# Approximate values from a learned model for real and hypothetical materials (not first-principles results)

With ML-r2SCAN+rVV10, we obtain for amorphous La55Ta33Si12 oxide (remark: a learned potential made the glass) a formation energy relative to the pure elements of -3.48 eV/atom.
Calculations on amorphous Nb57Zr24Te19 oxide with ML-r2SCAN+rVV10 (remark: a learned potential made the glass) yield a formation energy relative to the pure elements of -2.73 eV/atom.
With ML-r2SCAN+rVV10, we obtain for amorphous Co53P43Hf4 oxide (remark: a learned potential made the glass) a formation energy relative to the pure elements of -2.27 eV/atom.
Calculations on amorphous Hf58Ti28Si14 oxide with ML-r2SCAN+rVV10 (remark: a learned potential made the glass) yield a formation energy relative to the pure elements of -3.50 eV/atom.
With ML-DFT (r2SCAN), we obtain for glassy Fe-P-B-Co (10 at.% P, 9 at.% B and 3 at.% Co, balance Fe) (remark: a learned potential made the glass) a formation energy relative to the pure elements of -0.03 eV/atom.
Calculations on amorphous Fe75B14C11 with ML-DFT (r2SCAN) (remark: a learned potential made the glass) yield a formation energy relative to the pure elements of 0.13 eV/atom.
With ML-r2SCAN+rVV10, we obtain for Ge-Pb-O glass (cation ratio Ge:Pb = 92:8) (remark: a learned potential made the glass) a formation energy relative to the pure elements of -1.70 eV/atom.
Calculations on Sb-As-Se glass (33 at.% As and 25 at.% Se, balance Sb) with ML-r2SCAN+rVV10 (remark: a learned potential made the glass) yield a formation energy relative to the pure elements of 0.02 eV/atom.
Calculations on amorphous Ta69Hf22Co9 oxide with ML-r2SCAN+rVV10 (remark: a learned potential made the glass) yield a formation energy relative to the pure elements of -3.11 eV/atom.
With ML-r2SCAN+rVV10, we obtain for Sr-Ge-O glass (cation ratio Sr:Ge = 54:46) (remark: a learned potential made the glass) a formation energy relative to the pure elements of -2.54 eV/atom.
With ML-r2SCAN+rVV10, we obtain for Ti-Mg-La-O glass (cation ratio Ti:Mg:La = 56:27:17) (remark: a learned potential made the glass) a formation energy relative to the pure elements of -3.35 eV/atom.
With ML-DFT (r2SCAN), we obtain for glassy Co-Fe-B (29 at.% Fe and 8 at.% B, balance Co) (remark: a learned potential made the glass) a formation energy relative to the pure elements of 0.06 eV/atom.
With ML-r2SCAN+rVV10, we obtain for Mg-Ga-Si-Se glass (32 at.% Ga, 23 at.% Si and 6 at.% Se, balance Mg) (remark: a learned potential made the glass) a formation energy relative to the pure elements of -0.13 eV/atom.
With ML-r2SCAN+rVV10, we obtain for Zr-Ge-Y-O glass (cation ratio Zr:Ge:Y = 82:11:7) (remark: a learned potential made the glass) a formation energy relative to the pure elements of -3.48 eV/atom.
Calculations on Sn-In-Ga-P-O glass (cation ratio Sn:In:Ga:P = 61:15:13:11) with ML-r2SCAN+rVV10 (remark: a learned potential made the glass) yield a formation energy relative to the pure elements of -1.86 eV/atom.
With ML-r2SCAN+rVV10, we obtain for Sb-Te-S-As glass (20 at.% Te, 15 at.% S and 13 at.% As, balance Sb) (remark: a learned potential made the glass) a formation energy relative to the pure elements of 0.02 eV/atom.
Calculations on Si-Ca-B-W-O glass (cation ratio Si:Ca:B:W = 40:24:20:16) with ML-r2SCAN+rVV10 (remark: a learned potential made the glass) yield a formation energy relative to the pure elements of -2.83 eV/atom.
With ML-r2SCAN+rVV10, we obtain for C:H glass (29 at.% H, 2.521 g/cc) (remark: a learned potential made the glass) a formation energy relative to the pure elements of 0.35 eV/atom.
With ML-r2SCAN+rVV10, we obtain for amorphous Si62P30Al8 oxide (remark: a learned potential made the glass) a formation energy relative to the pure elements of -2.76 eV/atom.
With ML-r2SCAN+rVV10, we obtain for Se-Ga-Al glass (40 at.% Ga and 19 at.% Al, balance Se) (remark: a learned potential made the glass) a formation energy relative to the pure elements of -0.54 eV/atom.
With ML-r2SCAN+rVV10, we obtain for Ta-Zr-Zn-Si-O glass (cation ratio Ta:Zr:Zn:Si = 63:23:9:5) (remark: a learned potential made the glass) a formation energy relative to the pure elements of -3.09 eV/atom.
With ML-DFT (r2SCAN), we obtain for glassy Nb-W (39 at.% W, balance Nb) (remark: a learned potential made the glass) a formation energy relative to the pure elements of 0.27 eV/atom.
Calculations on amorphous Ca40Al34Zr26 oxide with ML-r2SCAN+rVV10 (remark: a learned potential made the glass) yield a formation energy relative to the pure elements of -3.38 eV/atom.
With ML-r2SCAN+rVV10, we obtain for Se-Ge-Te glass (32 at.% Ge and 12 at.% Te, balance Se) (remark: a learned potential made the glass) a formation energy relative to the pure elements of -0.15 eV/atom.